Calculated results with some random noise added

We ran approximate HSE06 on the nearest-neighbour configuration of a single H interstitial and one O atom in place of a host N atom in bulk hexagonal BN and found that its binding energy at E_F = mid-gap is 1.49 eV. We ran approximate HSE06 on the nearest-neighbour pair of Se occupying one P site and a vacant In site in zinc-blende InP (remark: Se_P–v_In(+1) can rearrange into a lower defect; Se_P–v_In can rearrange into a lower defect) and found that its transition level below conduction band (+1/0) is 0.67 eV. We ran approximate HSE06 on a nearest-neighbor pair of substitutional S on the O sublattice and substitutional Li on the Ga sublattice in β-Ga2O3 and found that its pair binding energy at total charge -2 is 0.12 eV. We ran approximate r2SCAN on Ag_i in the +1 charge state in GeO2 (P3121) (α-quartz) and found that its migration barrier (along [0 0 1]) is 0.69 eV. When B on C's site next to O on C's site in 4H-SiC is calculated with approximate HSE06, the defect-pair binding energy for B_C(-1) + O_C(+1) → B_C–O_C(0) is 0.68 eV. When a vacant Ge site and the C-on-Ge substitution side by side in diamond-cubic Ge (Fd-3m) is calculated with approximate HSE06 (remark: at or just beyond a band edge in HSE06), the E_C − ε(-3/-4) is -0.31 eV. When copper migration by the interstitial mechanism in Si2N2O (Cmc21) (orthorhombic, charge 0, unpaired electrons: 1) is calculated with approximate r2SCAN, the rate-limiting migration barrier (along [0 0 1]) is 0.47 eV. When Re_Mo + V_Mo complex in Mo (Im-3m) (bcc) is calculated with approximate r2SCAN, the migration barrier (in all three dimensions) is 1.46 eV. We ran approximate HSE06 on tin in place of one gallium atom beside a germanium atom occupying a gallium site in alpha-GaN and found that its binding energy (positive if they attract) (Fermi level at the conduction band's bottom) is -0.38 eV. We ran approximate HSE06 on Ga occupying one Zr site paired with the Ga-on-Zr substitution at nearest-neighbour distance in monoclinic ZrO2 and found that its binding energy (positive if they attract) (Ga_Zr(0) + Ga_Zr(0) → Ga_Zr–Ga_Zr(0)) is 1.85 eV. We ran approximate HSE06 on a complex of W at a Hf site and a vacancy on the O site in HfZrO4 (Pc) (an ordered alloy) and found that its ε(+1/0) above the valence band maximum is 3.93 eV. When P on Si's site next to S on O's site in α-quartz SiO2 is calculated with approximate HSE06, the energy gain upon P_Si(+1) + S_O(0) → P_Si–S_O(+1) is 0.01 eV. When the 1NN complex of the Cl-on-Se substitution with one Cl atom in place of a host Se atom in 2H-WSe2 is calculated with approximate HSE06, the neutral complex dissociation energy is 0.3 eV. When migration of interstitial Fe in Sc2O3 (Ia-3) (bixbyite, charge +1, unpaired electrons: 3) is calculated with approximate HSE06, the energy barrier for diffusion (excluding formation) (in all three dimensions) is 0.67 eV. When the nearest-neighbour configuration of a single H interstitial and Ti substituting for Mo in 2H-MoS2 is calculated with approximate HSE06, the binding energy, neutral complex from neutral partners is 1.58 eV. We ran approximate HSE06 on C on O's site in monoclinic HfO2 and found that its +4/+3 ionization level above the VBM is 2.84 eV.